compound  space group  case  theory  remark  result
a-B27Fe54Nb19  -  -  ML-DFT (r2SCAN)  a learned potential made the glass  density 7.50 g/cm³
Al2Sc3Ti  P4/mmm, tetragonal  -  ML-DFT (r2SCAN)  -  bulk modulus 79 GPa
Cs4In3Te16Pd4W  P21/m, monoclinic  -  ML-r²SCAN+rVV10  -  shear modulus 10.8 GPa
IrSi deposited on AlGaN2 (0001)  -  -  ML-r²SCAN with HSE06 band edges  this method failed a lab check  electron barrier 1.75 eV
BiAgIn2  I4/mmm  (001) surface  ML-DFT (r2SCAN)  -  surface energy 0.36 J/m²
Ga7La9O24  P-1, triclinic  -  ML-DFT (r2SCAN)  -  static dielectric constant 23.8
Ru6Ti9C10Cl5  P-43m, cubic  -  ML-DFT (r2SCAN)  without LO-TO splitting  highest zone-center phonon 812 cm⁻¹
amorphous C96As4 at 2.985 g/cm³  -  -  ML-r²SCAN+rVV10  a learned potential made the glass  formation energy 0.57 eV/atom
AlInZnGeN4  I-4, tetragonal  -  ML-DFT (r2SCAN)  -  predicted band gap 1.89 eV
(110) SnMn7Nb24 surface  Fm-3m, cubic  -  ML-DFT-PBEsol  -  surface energy 2.57 J/m²
monolayer ZrSe2 on Ir(100)  -  -  ML-r²SCAN+rVV10  -  unrelaxed work of separation 1.80 J/m²
amorphous Hf64Mo22Bi14 oxide  -  -  ML-r²SCAN+rVV10  a learned potential made the glass  formation energy -3.10 eV/atom
(110) Ga2AuCuS4 surface  I-4, tetragonal  -  ML-r²SCAN+rVV10  -  surface energy 0.62 J/m²
ScCu deposited on AlN (0001)  -  -  ML-r²SCAN with HSE06 band edges  this method failed a lab check  electron barrier 2.96 eV
non-crystalline Ta0.56Si0.44OxNy (N/(N+O) = 0.27)  -  -  ML-r²SCAN with HSE06's shift  a learned potential made the glass; this method failed a lab check  predicted Tauc gap 3.72 eV
ML α-In2Se3 (tetrahedral In down) on a Cu (110) electrode  -  -  ML-r²SCAN+rVV10 with HSE06 band edges  this method failed a lab check  electron barrier 0.17 eV
(001) Ru5MgSi4 surface  P4/mmm, tetragonal  -  ML-RPBE  -  adsorption energy of O by RPBE -0.34 eV
RhCu2O4  C2/m, monoclinic  -  ML-DFT (r2SCAN)  -  predicted band gap 0.00 eV
wadeite-type TiK2Si3O9  -  -  ML-DFT (r2SCAN)  -  formation energy -2.99 eV per atom
LiP4Se4S4  F-43m  -  ML-r²SCAN+rVV10  -  shear modulus 8.4 GPa
non-crystalline P17Sb32Te51  -  -  ML-r²SCAN with HSE06's shift  a learned potential made the glass; this method failed a lab check  predicted Tauc gap 0.61 eV
non-crystalline As31Ga19Se34Te16  -  -  ML-r²SCAN+D3  a learned potential made the glass  formation energy -0.19 eV/atom
(10-11) SnTi2N surface  P63/mmc, hexagonal  -  ML-DFT (r2SCAN)  -  work function 3.86 eV
Ge4Sb4Ir7Pt  P4/mmm, tetragonal  -  ML-DFT (r2SCAN)  -  shear modulus 65 GPa